Estimates from a network trained on simulations for materials that may not exist:

We ran ML-r2SCAN meta-GGA on tetragonal RhIrFe<sub>2</sub>Zn<sub>2</sub>Mg (I-4m2, No. 119) and found that its incompressibility is 156 GPa.
When orthorhombic SrBr<sub>2</sub>F<sub>4</sub> (Fddd, No. 70) is calculated with ML-PBE0, the high-frequency relative permittivity is 2.54.
We ran ML-r2SCAN+rVV10 on monoclinic La<sub>2</sub>Nb<sub>5</sub>O<sub>12</sub> (C2/m, No. 12) and found that its incompressibility is 177 GPa.
We ran ML-r2SCAN meta-GGA on the a-SiO<sub>2</sub>/a-HfO<sub>2</sub> interface with Po–Li oxide interlayer (cation ratio 75:25) (remark: a learned potential made the glass; this method failed a lab check; the HfO2 is largely crystalline) and found that its threshold voltage shift is -0.943 V.
When amorphous In-Zn-Ga-O (cation ratio In:Zn:Ga = 39:38:23) is calculated with ML-r2SCAN+rVV10 (remark: a learned potential made the glass), the E<sub>form</sub> is -1.75 eV per atom.
We ran ML-r2SCAN on a learned potential's paths on Ga vacancy migration in tetragonal Pt<sub>2</sub>Ni<sub>3</sub>Cu<sub>5</sub>Ga<sub>2</sub>V<sub>12</sub> (I-4m2, No. 119) (path: the easiest) and found that its diffusion energy barrier is 1.48 eV.
When amorphous boron phosphorus aluminum oxide (P/(B+P+Al) = 0.28, Al/(B+P+Al) = 0.09) is calculated with ML-r2SCAN+rVV10 (remark: a learned potential made the glass), the E<sub>form</sub> is -2.51 eV per atom.
When rhombohedral Li<sub>2</sub>MgSe<sub>2</sub>O<sub>6</sub> (R-3m, No. 166) is calculated with ML-r2SCAN meta-GGA, the formation energy is -1.72 eV per atom.
When amorphous S96Ti4 oxide is calculated with ML-r2SCAN meta-GGA (remark: a learned potential made the glass), the E<sub>form</sub> is -1.93 eV per atom.
We ran ML-r2SCAN meta-GGA on hexagonal Ir<sub>5</sub>Si<sub>3</sub> (P6<sub>3</sub>/mcm, No. 193) and found that its intraband plasma frequency is 3.01 eV.
When sodium chloride (100) [Fm-3m] with a TbNiSb(110) [F-43m] overlayer is calculated with ML-r2SCAN+rVV10 (remark: this method failed a lab check), the work of separation W<sub>sep</sub> is 0.49 J/m².
We ran ML-r2SCAN+U on tetragonal TaNiLiO<sub>4</sub> (110) (P4<sub>3</sub>22, No. 95) and found that its IP is 5.98 eV.
We ran ML-r2SCAN+rVV10 with HSE06 band edges on Zr-terminated orthorhombic perovskite-type calcium zirconate (010) with a tungsten(110) overlayer and found that its n-type Schottky barrier height is 1.89 eV.
We ran ML-r2SCAN+rVV10 on YGa<sub>2</sub>(10-11) [P6/mmm] with a tungsten diboride (0001) [P6<sub>3</sub>/mmc] overlayer (remark: this method failed a lab check) and found that its work of separation W<sub>sep</sub> is 3.57 J/m².
We ran ML-r2SCAN meta-GGA on NaNdTiO4 (P4/nmm) and found that its conduction-band effective mass is 0.87 m₀.
When the Al<sub>0.375</sub>Ga<sub>0.625</sub>As<sub>0.375</sub>P<sub>0.625</sub>/gallium phosphide heterojunction, (001) orientation, at the in-plane lattice constant of GaAs is calculated with ML-HSE06 with spin–orbit coupling (remark: this method failed a lab check), the barrier height for electrons going from the first layer to the second layer is -0.09 eV.
We ran ML-r2SCAN+rVV10 on a learned potential's paths on Ag migration by the interstitial mechanism in AgAlSe2 (I-42d) (charge: 1, path: the easiest) and found that its diffusion energy barrier is 0.02 eV.
When monoclinic SnNaCsBr<sub>6</sub> (P2/c, No. 13) is calculated with ML-r2SCAN+rVV10, the estimated bandgap energy is 2.20 eV.
When rhombohedral NbPb<sub>3</sub>LiO<sub>6</sub> (R-3c, No. 167) is calculated with ML-GW (G₀W₀@r2SCAN), the estimated bandgap energy is 3.57 eV.
When cubic Al<sub>7</sub>Pt<sub>16</sub>V<sub>6</sub> (Fm-3m, No. 225) is calculated with ML-r2SCAN meta-GGA, the shear modulus G is 84 GPa.
We ran ML-HSE06 hybrid DFT on Mn4N3 (P21) and found that its estimated bandgap energy is 0.28 eV.
When triclinic Ge<sub>15</sub>H<sub>13</sub>BrCl<sub>2</sub>Hf<sub>2</sub>O<sub>3</sub> (P-1, No. 2) is calculated with ML-r2SCAN+rVV10, the valence-band hole effective mass is 1.80 m₀.
We ran ML-r2SCAN with HSE06 band edges on a Ti substitutional on Ta in trigonal Ta<sub>2</sub>MgRa<sub>3</sub>O<sub>9</sub> (P-3m1, No. 164) (defect formation energy minimized over growth conditions) (remark: further charges may be stable) and found that its formation energy with the Fermi level at midgap is -0.43 eV.
We ran ML-r2SCAN meta-GGA on a film of Rh<sub>3</sub>Sr on amorphous hafnium oxide (remark: a learned potential made the glass; this method failed a lab check) and found that its effective metal work function is 3.62 eV.
We ran ML-r2SCAN+rVV10 on amorphous HfGaLaON (30.9 at.% Hf, 4.3 at.% Ga, 3.9 at.% La, 34.7 at.% O and 26.2 at.% N) (remark: a learned potential made the glass) and found that its mass density ρ<sub>m</sub> is 9.13 g/cc.
We ran ML-r2SCAN+rVV10 on amorphous Ge27As33Se40 (remark: a learned potential made the glass) and found that its E<sub>form</sub> is -0.06 eV per atom.
We ran ML-HSE06 hybrid DFT on a Zn-site vacancy in orthorhombic Sn<sub>2</sub>ZnO<sub>5</sub> (Cmcm, No. 63) (remark: further charges may be stable) and found that its (0/+) donor level above the valence band is 0.87 eV.
We ran ML-r2SCAN meta-GGA on Nb8Mo2C7 (P-3m1) and found that its formation energy is -0.56 eV per atom.
When amorphous boron tantalum silicon oxide (Ta/(B+Ta+Si) = 0.17, Si/(B+Ta+Si) = 0.05) is calculated with ML-r2SCAN with HSE06's shift (remark: a learned potential made the glass; this method failed a lab check), the estimated E<sub>g</sub> (Tauc) is 5.44 eV.
We ran ML-r2SCAN meta-GGA on rhombohedral potassium magnesium vanadate (R-3, No. 148) and found that its isotopically pure average lattice thermal conductivity at 300 K (r2SCAN, BTE) is 1.99 W/m·K.
When orthorhombic Mo<sub>2</sub>SiO<sub>8</sub> (110) (C222<sub>1</sub>, No. 20) (from the bulk band edges) is calculated with ML-r2SCAN meta-GGA, the IP is 8.74 eV.
We ran ML-r2SCAN, quasi-harmonic to first order on Ba3MgO4 (Cmcm) and found that its direction-averaged linear expansion coefficient α<sub>L</sub>(300 K) computed with the r2SCAN functional is 14.4 ppm/K.